Estimates from a network trained on simulations for real and hypothetical materials (not first-principles results):

ML-DFT-PBEsol run on Yb₃Y₂ScGe₃ (#225) finished: intrinsic resistivity at 300 K = 75 uOhm cm
ML-HSE06 on a learned potential's paths run on Cd₃MgS₄ (#121), migration of the S interstitial, path: the easiest finished: migration barrier = 0.62 eV
ML-DFT-HSE06 run on BaMn₂FeH₈(213̄0) (#164), from the bulk band edges finished: ionisation energy = 4.64 eV
ML-DFT-r2SCAN run on Mg₂Cu₃Ge (#194) finished: formation energy = -0.20 eV/atom
an ML model of the study of a defect (r²SCAN, against HSE06's band edges) run on Al2O3 (R-3c), Co on Al's site (remark: further charges may be stable) finished: mid-gap defect formation energy in the most favourable chemical-potential limit = 0.36 eV
ML-r²SCAN+U run on ZrPO₂ (#12), neutral vacancy on the P sublattice (V_P), P-rich finished: defect formation enthalpy ΔHf = 0.31 eV
ML-r²SCAN+rVV10 with HSE06 band edges run on bixbyite-structured Y₂O₃(110) with a Pt(111) overlayer finished: n-type Schottky barrier = 3.10 eV
ML-DFT-r2SCAN run on CaBe5P4 (P2/m) finished: shear modulus G = 63 GPa
ML-r²SCAN on a learned potential's paths run on Ti₈Co₂Sn (#12), vacancy-mediated Ti self-diffusion, path: the easiest finished: migration barrier = 0.58 eV
ML-r²SCAN+rVV10 run on Mg₃HgGe₂Sb₂Te₄Se₅ (#215) finished: isotopically pure average lattice thermal conductivity at 300 K (r2SCAN, BTE) = 0.96 W/mK
ML-DFT-HSE06 run on Ra₂CdAsO₆ (#225) finished: predicted band-gap energy = 0.00 eV
ML-DFT-HSE06 run on SrAgScS₃ (#63) finished: predicted band-gap energy = 2.19 eV
ML-HSE06 + SOC run on Cd0.375Mg0.625Se/GaAs0.125P0.0625Sb0.8125 on GaAs(110) (remark: this method failed a lab check) finished: valence band offset Ev(Cd₀.₃₇₅Mg₀.₆₂₅Se) − Ev(GaAs₀.₁₂₅P₀.₀₆₂₅Sb₀.₈₁₂₅) = -2.12 eV
an ML model of the study of adsorption in HSE06+D4 (starting from r²SCAN's structures) run on InAu₄(110) (#12) finished: energy of adsorption of hydrogen from D4-corrected HSE06 = 0.06 eV
ML-r²SCAN+rVV10 run on PtTe₂ monolayer supported on PdBi₂ finished: work of adhesion W_adh for rigid separation = 0.46 J/m2
ML-DFT-r2SCAN run on VNi₂Ge₂ (#127), Ni–V antisite pair, charge: 0 finished: E_f (close antisite pair) = 1.18 eV